compound; symmetry; method; result
InPbBi; Pnma; ML-r2SCAN, quasi-harmonic to first order; α_V/3 at room temperature (r2SCAN) 22.6 10⁻⁶/K
Sc16Ga3Bi4PC8; Cm; ML-r2SCAN; average linear thermal expansion coefficient at room temperature 9.4 10⁻⁶/K
NbIr2; Fd-3m; ML-r2SCAN, quasi-harmonic to first order; α_V/3 at room temperature (r2SCAN) 7.2 10⁻⁶/K
CrCu3; Pm-3m; ML-r2SCAN, quasi-harmonic to first order; α_V/3 at room temperature (r2SCAN) 14.7 10⁻⁶/K
CuGe2BP4; I-4; ML-r2SCAN; average linear thermal expansion coefficient at room temperature 5.9 10⁻⁶/K
Zn2Pt; P4_2/mnm; ML-r2SCAN, quasi-harmonic to first order; α_V/3 at room temperature (r2SCAN) 13.1 10⁻⁶/K
CrSr2; I4/mcm; ML-r2SCAN, quasi-harmonic to first order; α_V/3 at room temperature (r2SCAN) 19.9 10⁻⁶/K
Ru2MgSi; Fm-3m; ML-r2SCAN, quasi-harmonic to first order; α_V/3 at room temperature (r2SCAN) 9.6 10⁻⁶/K
RuBiS; P2_1/c; ML-r2SCAN; average linear thermal expansion coefficient at room temperature 7.4 10⁻⁶/K
U3AlC; Pm-3m; ML-r2SCAN, quasi-harmonic to first order; α_V/3 at room temperature (r2SCAN) 7.3 10⁻⁶/K
Sc3InN4; P63/mmc; ML-r2SCAN, quasi-harmonic to first order; α_V/3 at room temperature (r2SCAN) 8.0 10⁻⁶/K
Y3SnC; Pm-3m; ML-r2SCAN, quasi-harmonic to first order; α_V/3 at room temperature (r2SCAN) 8.6 10⁻⁶/K
Ba3Cu28CO36; P-6m2; ML-r2SCAN; average linear thermal expansion coefficient at room temperature 8.7 10⁻⁶/K
Ba6La2ZrPd2O15; P1; ML-r2SCAN; average linear thermal expansion coefficient at room temperature 9.9 10⁻⁶/K
SrAl4Sb2O12; I4/m; ML-r2SCAN; average linear thermal expansion coefficient at room temperature 5.7 10⁻⁶/K
Cs3N; Pmmn; ML-r2SCAN, quasi-harmonic to first order; α_V/3 at room temperature (r2SCAN) 31.2 10⁻⁶/K